glassy As₉Sb₂₇Se₆₄ by ML-r2SCAN+D3 (remark: a learned potential made the glass) → energy of formation -0.11 eV/atom